Q: What does ML-r2SCAN+rVV10 with HSE06 band edges give for monolayer MoTe2 on TaSe2 (remark: this method failed a lab check)?
A: The electron barrier is 1.37 eV.

Task: estimate the ML-r2SCAN+rVV10 with HSE06 band edges result for MoS₂ monolayer/PdTe₂ (remark: this method failed a lab check).
Answer: electron barrier 0.65 eV

Task: estimate the ML-r2SCAN+rVV10 with HSE06 band edges result for TiS₃ monolayer/Au(111) (remark: this method failed a lab check).
Answer: electron barrier 0.28 eV

Task: estimate the ML-r2SCAN+rVV10 with HSE06 band edges result for α-In₂Se₃ monolayer (octahedral In down)/Re(0001) (remark: this method failed a lab check).
Answer: electron barrier -0.20 eV

Task: estimate the ML-r2SCAN+rVV10 with HSE06 band edges result for InSe monolayer/Ru(101̄0) (remark: this method failed a lab check).
Answer: electron barrier 1.02 eV

Q: What does ML-r2SCAN+rVV10 with HSE06 band edges give for MoS₂ monolayer/TaC(100) (remark: this method failed a lab check)?
A: The electron barrier is 0.20 eV.

Q: What does ML-r2SCAN+rVV10 with HSE06 band edges give for monolayer h-BN on Pd(111) (remark: this method failed a lab check)?
A: The electron barrier is 3.26 eV.

Task: estimate the ML-r2SCAN+rVV10 with HSE06 band edges result for monolayer PdSe2 on NiSi2(110) (remark: this method failed a lab check).
Answer: electron barrier 0.96 eV

Q: What does ML-r2SCAN+rVV10 with HSE06 band edges give for WSi₂N₄ monolayer/HfSiS (remark: this method failed a lab check)?
A: The electron barrier is 1.84 eV.

Q: What does ML-r2SCAN+rVV10 with HSE06 band edges give for MoS₂ monolayer/ZrN(100) (remark: this method failed a lab check)?
A: The electron barrier is 0.23 eV.

Q: What does ML-r2SCAN+rVV10 with HSE06 band edges give for ZrNCl monolayer/Cd(101̄0) (remark: this method failed a lab check)?
A: The electron barrier is 0.16 eV.

Q: What does ML-r2SCAN+rVV10 with HSE06 band edges give for InSe monolayer/Pb(100) (remark: this method failed a lab check)?
A: The electron barrier is 0.14 eV.

Task: estimate the ML-r2SCAN+rVV10 with HSE06 band edges result for ZrSe₃ monolayer/AuIn₂(111) (remark: this method failed a lab check).
Answer: electron barrier 0.35 eV

Task: estimate the ML-r2SCAN+rVV10 with HSE06 band edges result for MoSe₂ monolayer/ZrC(100) (remark: this method failed a lab check).
Answer: electron barrier 0.34 eV

Q: What does ML-r2SCAN+rVV10 with HSE06 band edges give for Bi₂Se₃ monolayer/Tl(0001) (remark: this method failed a lab check)?
A: The electron barrier is -0.89 eV.

Q: What does ML-r2SCAN+rVV10 with HSE06 band edges give for HfS₂ monolayer/ZrC(100) (remark: this method failed a lab check)?
A: The electron barrier is 0.22 eV.